Learned estimates of DFT results for real and hypothetical materials (not simulated directly)

Calculations on the Ti vacancy (VTi) in full-Heusler Fe2TiSi with ML-r2SCAN with HSE06 band edges (remark: further charges may be stable) yield a (-1/0) charge transition level above the VBM of 0.62 eV.
With ML-DD-RSH-CAM, we obtain for Li on the Ca site (LiCa) in Ca1 O1 in Fm-3m, No. 225 (remark: further charges may be stable) a (-1/0) charge transition level above the VBM of 1.68 eV.
With ML-HSE06, we obtain for the P vacancy (VP) in Cd3W(H2PO3)8·4H2O in P1, No. 1 (remark: further charges may be stable) a (-1/0) charge transition level above the VBM of 1.36 eV.
Calculations on Ca on the Li site (CaLi) in Al2 Li4 Nb1 O8 Os1 in P63/mmc, No. 194 with ML-HSE06 (remark: further charges may be stable) yield a (-1/0) charge transition level above the VBM of 2.07 eV.
With ML-r2SCAN with HSE06 band edges, we obtain for Ga on the Sn site (GaSn) in ordered Sn0.5Ge0.5O2 in Cmmm, No. 65 (remark: further charges may be stable) a (-1/0) charge transition level above the VBM of 0.93 eV.
Calculations on N on the Te site (NTe) in Cu3 Nb1 Te4 in P-43m, No. 215 with ML-r2SCAN+rVV10 with HSE06 band edges (remark: further charges may be stable) yield a (-1/0) charge transition level above the VBM of 0.16 eV.
Calculations on C on the As site (CAs) in As2 Be1 Sn1 in I-42d, No. 122 with ML-r2SCAN with HSE06 band edges (remark: further charges may be stable) yield a (-1/0) charge transition level above the VBM of 0.01 eV.
With ML-HSE06, we obtain for Os on the Ca site (OsCa) in Ca3 O9 Sc4 in R-3m, No. 166 (remark: further charges may be stable) a (-1/0) charge transition level above the VBM of 4.05 eV.
Calculations on B on C's site in SiC in R3m with ML-r2SCAN with HSE06 band edges (remark: further charges may be stable) yield a (-1/0) charge transition level above the VBM of 0.92 eV.
Calculations on As on S's site in SrS in Fm-3m with ML-r2SCAN+rVV10 with HSE06 band edges (remark: further charges may be stable) yield a (-1/0) charge transition level above the VBM of 1.63 eV.
Calculations on Ag on the Ba site (AgBa) in Ba1 O7 Si2 Zn2 in Cmcm, No. 63 with ML-DD-RSH-CAM (remark: further charges may be stable) yield a (-1/0) charge transition level above the VBM of 3.05 eV.
With ML-HSE06, we obtain for Cr on the Nb site (CrNb) in Ca2 La1 Nb1 O6 in Pc, No. 7 (remark: further charges may be stable) a (-1/0) charge transition level above the VBM of 1.51 eV.
With ML-DD-RSH-CAM, we obtain for Mg on the Dy site (MgDy) in Dy2 S4 Zn1 in Pnma, No. 62 (remark: further charges may be stable; 4f levels left out) a (-1/0) charge transition level above the VBM of 0.61 eV.
Calculations on a S-on-Cd antisite defect (SCd) in Cd1 Ga2 S4 in I-4, No. 82 with ML-r2SCAN+rVV10 with HSE06 band edges (remark: further charges may be stable) yield a (-1/0) charge transition level above the VBM of 1.96 eV.
With ML-HSE06, we obtain for Li on the Ca site (LiCa) in orthorhombic Ca2Ge (remark: further charges may be stable) a (-1/0) charge transition level above the VBM of 0.00 eV.
With ML-HSE06, we obtain for the Lu vacancy (VLu) in Cd1 Lu1 Rb1 Te3 in Cmcm, No. 63 (remark: further charges may be stable) a (-1/0) charge transition level above the VBM of 0.32 eV.
With ML-r2SCAN with HSE06 band edges, we obtain for Pd on Ga's site in La3GaO6 in Cmc21 (remark: further charges may be stable) a (-1/0) charge transition level above the VBM of 2.72 eV.
With ML-DD-RSH-CAM, we obtain for a N-on-Ta antisite defect (NTa) in N3 Ta1 Zr1 in Pba2, No. 32 (remark: further charges may be stable) a (-1/0) charge transition level above the VBM of 1.38 eV.
With ML-HSE06, we obtain for Mg on the Cu site (MgCu) in Ag1 Cu3 O2 in R-3m, No. 166 (remark: further charges may be stable) a (-1/0) charge transition level above the VBM of 1.98 eV.
With ML-HSE06, we obtain for N on the O site (NO) in Ge1 O6 S2 in P21/c, No. 14 (remark: further charges may be stable) a (-1/0) charge transition level above the VBM of 2.76 eV.
Calculations on interstitial As in YbAsO4 in I41/amd with ML-HSE06 (remark: further charges may be stable) yield a (-1/0) charge transition level above the VBM of 4.01 eV.
With ML-r2SCAN with HSE06 band edges, we obtain for Au on the Zn site (AuZn) in Cu2 S2 Se2 Si1 Zn1 in C2, No. 5 (remark: further charges may be stable) a (-1/0) charge transition level above the VBM of 0.37 eV.
With ML-DD-RSH-CAM, we obtain for Ag on the Hg site (AgHg) in Hg2As2Ca7·2H2O in P-1, No. 2 (remark: further charges may be stable) a (-1/0) charge transition level above the VBM of 0.48 eV.
Calculations on Li on the Mg site (Li_{Mg}) in Mg1 O6 V2 in Pbcn, No. 60 with ML-HSE06 (remark: further charges may be stable) yield a (-1/0) charge transition level above the VBM of 0.71 eV.
Calculations on a native Nb interstitial (Nb_{i}) in N3 Nb1 Sr2 in C2/c, No. 15 with ML-DD-RSH-CAM (remark: further charges may be stable) yield a (-1/0) charge transition level above the VBM of 3.01 eV.
Calculations on a native Sc interstitial (Sc_{i}) in F6 K3 Sc1 in P21/c, No. 14 with ML-r2SCAN with HSE06 band edges (remark: further charges may be stable) yield a (-1/0) charge transition level above the VBM of 8.52 eV.
With ML-HSE06, we obtain for Al on the Si site (AlSi) in As4 Se8 Si1 in F-43m, No. 216 (remark: further charges may be stable) a (-1/0) charge transition level above the VBM of 0.00 eV.
With ML-r2SCAN+rVV10 with HSE06 band edges, we obtain for Ge on the As site (GeAs) in Ag3 As2 K3 in R-3m, No. 166 (remark: further charges may be stable) a (-1/0) charge transition level above the VBM of 0.81 eV.
With ML-HSE06, we obtain for a native F interstitial (F_{i}) in As1 F3 O1 in P1, No. 1 (remark: further charges may be stable) a (-1/0) charge transition level above the VBM of 2.75 eV.
Calculations on Se on the P site (SeP) in Ga5 P3 S1 Te2 in Pmm2, No. 25 with ML-r2SCAN with HSE06 band edges (remark: further charges may be stable) yield a (-1/0) charge transition level above the VBM of 1.38 eV.
Calculations on N on the O site (NO) in kieserite (MgSO4·H2O) with ML-HSE06 (remark: further charges may be stable) yield a (-1/0) charge transition level above the VBM of 2.58 eV.
With ML-HSE06, we obtain for an Y-on-Ba antisite defect (YBa) in B9 Ba3 O18 Y1 in P63/m, No. 176 (remark: further charges may be stable) a (-1/0) charge transition level above the VBM of 6.22 eV.